Rough figures, taken from calculations and perturbed at random

formula, space group, system, theory, remark, result
HfO2, Pca21, Sr at a site normally held by Hf in the first coordination shell of substitutional Sc on the Hf site, approximate HSE06, the host may rearrange around Sc_Hf–Sr_Hf(+1), location of ε(+1/0) above the valence band edge 0.7 eV
α-Al2O3, R-3c, substitutional C on the O site and a single Ge atom replacing Al side by side, approximate HSE06, C_O–Ge_Al(+5) may not be converged; C_O–Ge_Al(+4) may not be converged; the host may rearrange around C_O–Ge_Al(+4), energy of the +5/+4 transition above the valence band top 0.39 eV
zinc-blende AlAs, F-43m, beryllium at an aluminum site next to the aluminum vacancy, approximate HSE06, Be_Al–v_Al can rearrange into a lower defect, ε(-3/-4) referenced to the valence band edge 1.83 eV
wurtzite GaN, P63mc, complex of Mn at a site normally held by Ga and Zn at a site normally held by Ga at nearest-neighbour separation, approximate HSE06, -, transition level above valence band (-1/-2) 2.32 eV
4H-SiC, -, germanium substituting for silicon paired with a vacancy on the silicon site, approximate HSE06, Ge_Si–v_Si(+1) can rearrange into a lower defect; Ge_Si–v_Si(0) can rearrange into a lower defect; Ge_Si–v_Si can rearrange into a lower defect; at or just beyond a band edge in HSE06, transition level above valence band (+1/0) -0.12 eV